These calculated values have been blurred a little, so none is exact

When a substitutional Sn impurity at the Hf site adjacent to a substitutional Sc impurity at the Hf site (Sn_Hf–Sc_Hf) in m-hafnium oxide is calculated with approximate HSE06, the transition level below conduction band (0/-1) is 4.95 eV.

We ran approximate HSE06 on Mg on Al's site next to N on O's site in θ-Al2O3 in C2/m and found that its transition level above valence band (+1/0) is 1.33 eV.